Compound	Space group	System	Functional	Remark	Result
RuZnB	Fddd	(130) surface	ML-RPBE	-	adsorption energy of CO by RPBE -1.62 eV
glassy AlGaScOxNy (Al:Ga:Sc = 45:41:14, O:N = 63:37)	-	-	an ML model of a learned potential	-	density 3.73 g/cm³
SrO(100) with a Mg(0001) overlayer	-	-	ML-r2SCAN+rVV10 with HSE06 band edges	this method failed a lab check	electron barrier 1.20 eV
La8WSe3O24	P1	(11-1) surface	ML-r2SCAN+U	-	ionization potential 6.21 eV
glassy Ge0.18Te0.16Se0.66	-	-	ML-r2SCAN+rVV10	a learned potential made the glass	Young's modulus 14.3 GPa
Mo2MnB2	P4/mbm	-	ML-r2SCAN	-	plasma frequency 3.24 eV
Cr(110) on CdF2(111)	-	-	ML-r2SCAN+rVV10 with HSE06 band edges	-	electron barrier 0.17 eV
Rb3(O2)F2	Immm	-	ML-HSE06	-	estimated band gap 2.61 eV
melt-quenched amorphous Ca0.79Ti0.14B0.07	-	-	ML-r2SCAN	a learned potential made the glass; the modulus is about 15% above a fully relaxed glass's	Young's modulus 19.4 GPa
crystalline Si3MoC4 on amorphous ZrO2 with 4.5 O/nm² between them	-	-	ML-r2SCAN	a learned potential made the glass	unrelaxed work of separation 3.70 J/m²
(001)-oriented BaLa2MnS5 surface	I4/mcm	from the bulk band edges	ML-HSE06	-	ionization potential 6.43 eV
pyrochlore Tb2Hf2O7	-	-	ML-r2SCAN and HSE06	-	static dielectric constant 34.1
a-SiO2/(K,Al)Ox/a-HfO2 (K:Al = 75:25 in the interlayer)	-	-	ML-r2SCAN	a learned potential made the glass; this method failed a lab check; the HfO2 is largely crystalline	threshold shift -1.522 V
Sr2TiTa2CrO12	P3	-	ML-HSE06	-	electronic permittivity 3.96
amorphous Ti61B39 oxynitride with 18% N	-	-	ML-r2SCAN	a learned potential made the glass	static dielectric constant 18.4
Ge4TeO3	R3m	Ag_O	ML-HSE06	further charges may be stable	transition level above valence band (+1/0) 0.20 eV